A fitted model's guesses for possibly hypothetical materials (not calculations)

[ML-r²SCAN+rVV10 with HSE06 band edges] P63/mmc Ti(0001)/P63/mmc Li3P(0001) interface (remark: this method failed a lab check): E_c − E_F at the interface = -0.3 eV
[ML-r²SCAN+rVV10 with HSE06 band edges] Fm-3m LaSb(100) on F-43m CdTe(110) (remark: this method failed a lab check): E_c − E_F at the interface = 0.4 eV
[ML-r²SCAN+rVV10 with HSE06 band edges] P6/mmm ScB2(11-20)/I4/mmm Ba4As2O(001) interface (remark: this method failed a lab check): E_c − E_F at the interface = 0.0 eV
[ML-r²SCAN+rVV10 with HSE06 band edges] Pm-3m TiRe(100) on F-43m CdSe(100) (remark: this method failed a lab check): E_c − E_F at the interface = 0.1 eV
[ML-r²SCAN+rVV10 with HSE06 band edges] P-3m1 Sc2C(0001) on R-3 ZnTiO3(10-14) (remark: this method failed a lab check): E_c − E_F at the interface = 0.6 eV
[ML-r²SCAN+rVV10 with HSE06 band edges] I4/mcm Ta5Si3(110)/Pnma YF3(010) interface (remark: this method failed a lab check): E_c − E_F at the interface = 3.0 eV
[ML-r²SCAN+rVV10 with HSE06 band edges] Im-3m Cr(110) on Fm-3m K2SnCl6(100) (remark: this method failed a lab check): E_c − E_F at the interface = 0.6 eV
[ML-r²SCAN+rVV10 with HSE06 band edges] Pbcn W2C(010) on Fm-3m NaF(100) (remark: this method failed a lab check): E_c − E_F at the interface = 2.2 eV
[ML-r²SCAN+rVV10 with HSE06 band edges] Fd-3m ScNi2(100) on P4/nmm TmOI(001) (remark: this method failed a lab check; 4f levels left out): E_c − E_F at the interface = 0.7 eV
[ML-r²SCAN+rVV10 with HSE06 band edges] P63/mmc Ti3Al(10-10) on Imma MgB7(010) (remark: this method failed a lab check): E_c − E_F at the interface = 0.8 eV
[ML-r²SCAN+rVV10 with HSE06 band edges] P4/mmm FeNi(100) on I-42d CuAlTe2(110) (remark: this method failed a lab check): E_c − E_F at the interface = 1.3 eV
[ML-r²SCAN+rVV10 with HSE06 band edges] P6/mmm ThNi2(0001)/P-6m2 InSe(0001) interface (remark: this method failed a lab check): E_c − E_F at the interface = 0.6 eV
[ML-r²SCAN+rVV10 with HSE06 band edges] Pm-3m NiAl(110)/P3121 Te(10-10) interface (remark: this method failed a lab check): E_c − E_F at the interface = 0.3 eV
[ML-r²SCAN+rVV10 with HSE06 band edges] I4/mmm MoSi2(001)/Fm-3m SrO(100) interface, coincidence cell 2 (remark: this method failed a lab check): E_c − E_F at the interface = 1.9 eV
[ML-r²SCAN+rVV10 with HSE06 band edges] Pm-3m TbHg(110) on Pnnm InS(100), fit 3 (remark: this method failed a lab check; 4f levels left out): E_c − E_F at the interface = 0.0 eV
[ML-r²SCAN+rVV10 with HSE06 band edges] Pm-3m YB6(110)/C2/c Lu2SiO5(11-1) interface (remark: this method failed a lab check): E_c − E_F at the interface = 2.1 eV